# Neural-network predictions for possibly hypothetical materials (not first-principles results)

When the In<sub>x</sub>Ga<sub>1−x</sub>Sb (x = 0.4375)/In<sub>x</sub>Ga<sub>1−x</sub>As (x = 0.5) heterojunction, strained to In<sub>0.125</sub>Al<sub>0.875</sub>Sb (001) is calculated with ML-HSE06+SOC (remark: this method failed a lab check), the CBM of the second layer relative to the first layer is -0.70 eV.
We ran ML-r²SCAN+rVV10 on a neutral Se vacancy in CdAl2Se4 (Fd-3m) (Se-rich) and found that its formation enthalpy is 2.99 eV.
We ran ML-r²SCAN+rVV10 on Rh(111) on TiSi-ended Ti5Si3(0001) (Mn5Si3 structure) (remark: this method failed a lab check) and found that its work of separation W<sub>sep</sub> is 5.13 J/m^2.
We ran ML-r²SCAN+U on Hf<sub>9</sub>CrAlNi<sub>4</sub>O<sub>25</sub> (P2<sub>1</sub>) and found that its bulk modulus is 197 GPa.
We ran ML-DFT (r2SCAN) on SnCuY<sub>2</sub> (Fm-3m) and found that its bulk modulus is 71 GPa.
When the Al<sub>x</sub>Ga<sub>1−x</sub>As (x = 0.125)/In<sub>0.5625</sub>Al<sub>0.125</sub>Ga<sub>0.3125</sub>P heterojunction, strained to GaAs (001) is calculated with ML-HSE06+SOC (remark: this method failed a lab check), the CBM of the second layer relative to the first layer is 0.11 eV.
When P21/m In6S7(001) on I4/m Ga2Te5(100) is calculated with ML-r²SCAN+rVV10 (remark: this method failed a lab check), the work of separation W<sub>sep</sub> is 0.27 J/m^2.
We ran ML-DFT (r2SCAN) on AgInF<sub>4</sub> (C2/m) and found that its average electron effective mass is 0.49 m_0.
When AlInAuCa (C2/m) is calculated with ML-DFT (r2SCAN), the plasma energy ħω_p is 4.40 eV.
We ran ML-DFT (r2SCAN) on a neutral H vacancy in C10H4Br4N2 (P-1) (H-rich) and found that its formation enthalpy is 1.88 eV.
We ran ML-DFT (r2SCAN) on Zn4RuSi4 (C2/m) and found that its shear modulus μ is 51 GPa.
When P4/mmm CoPt(100) on Cmcm BaPdS2(110) is calculated with ML-r²SCAN+rVV10 with HSE06 band edges (remark: this method failed a lab check), the n-type Schottky barrier height is 0.05 eV.
We ran ML-DFT (r2SCAN) on Li<sub>2</sub>NaKB<sub>4</sub>C<sub>4</sub> (P-1) and found that its shear modulus μ is 81 GPa.
When AgScSe2 (P-3m1) (at 300 K) is calculated with ML-r²SCAN+rVV10, the phonon thermal conductivity of the isotopically pure crystal is 1.27 W m⁻¹ K⁻¹.
When the Mg<sub>x</sub>Zn<sub>1−x</sub>O (x = 0.125)/Al<sub>x</sub>Ga<sub>1−x</sub>N (x = 0.75) heterojunction, strained to ZnO (0001) is calculated with ML-HSE06+SOC (remark: this method failed a lab check), the CBM of the second layer relative to the first layer is 1.06 eV.
We ran ML-r²SCAN+rVV10 on a bilayer of TiHCl (remark: this method failed a lab check) and found that its ideal work of separation is 0.256 J/m^2.
We ran ML-r²SCAN+rVV10 on SrS(100) grown on Pb<sub>2</sub>O<sub>3</sub>(10-1) (remark: this method failed a lab check) and found that its work of separation W<sub>sep</sub> is 0.75 J/m^2.
When CaBa<sub>3</sub>Sb<sub>2</sub>O<sub>9</sub> (P-3m1) (at 300 kelvin) is calculated with ML-r²SCAN+U, the phonon thermal conductivity of the isotopically pure crystal is 3.8 W m⁻¹ K⁻¹.
When Ca0.5Pb0.5Zr0.5Hf0.5O3/CaSn0.5Ge0.5O3 on SrTiO3(001) is calculated with an ML model of a dielectric-dependent hybrid+SOC (remark: this method failed a lab check), the CBM of the second layer relative to the first layer is -1.49 eV.
When a thallium-on-uranium antisite defect in UTl<sub>2</sub>O<sub>6</sub> (P321) (defect formation energy minimized over growth conditions) is calculated with ML-r²SCAN with HSE06 band edges (remark: further charges may be stable), the formation energy ΔE<sub>f</sub> with the Fermi level at the center of the bandgap is 4.49 eV.
When Er(10-11) grown on AlP(110) is calculated with ML-r²SCAN+rVV10 (remark: this method failed a lab check), the work of separation W<sub>sep</sub> is 2.39 J/m^2.
We ran ML-r²SCANh on IrTiO<sub>4</sub> (Cmmm) and found that its static dielectric constant κ is 43.1.
When dashkovaite (C<sub>2</sub>H<sub>6</sub>O<sub>6</sub>Mg) is calculated with ML-hybrid DFT (HSE06), the estimated energy band gap is 6.95 eV.
When LaIr2 on BAs(110) is calculated with ML-DFT (r2SCAN), the interfacial energy γ is 0.56 J/m^2.
We ran ML-DFT (r2SCAN) on HfPdTe<sub>2</sub> (Pmna) and found that its plasma energy ħω_p is 0.93 eV.
When a W(110)/K2NiF4-structured Sr<sub>2</sub>TiO<sub>4</sub>(001) stack is calculated with ML-r²SCAN+rVV10 with HSE06 band edges, the n-type Schottky barrier height is -0.19 eV.
When a film of crystalline RuTa on amorphous ZrO<sub>2</sub>, with 4.5 interfacial O atoms per nm² is calculated with ML-DFT (r2SCAN) (remark: a learned potential made the glass), the W<sub>sep</sub> (unrelaxed) is 3.47 J/m^2.
We ran ML-r²SCAN+U and HSE06 on CaLu2Ti2ZnO9 (Pnma) and found that its static dielectric constant κ is 47.9.
We ran ML-r²SCAN with HSE06 band edges on Si(001) covered by MoN, with interfacial W (remark: this method failed a lab check) and found that its n-type Schottky barrier height is 0.49 eV.
When P-3m1 Nd2O2Se(01-11) on Pnma LaScO3(100) is calculated with ML-r²SCAN+rVV10 (remark: this method failed a lab check), the work of separation W<sub>sep</sub> is 1.17 J/m^2.
We ran ML-DFT (r2SCAN) on amorphous Ge50Si50 (remark: a learned potential made the glass) and found that its static dielectric constant ε<sub>0</sub> is 17.3.
When BeHgO<sub>2</sub> (Cmcm) is calculated with ML-r²SCAN and r²SCAN+rVV10, the high-frequency dielectric constant is 5.04.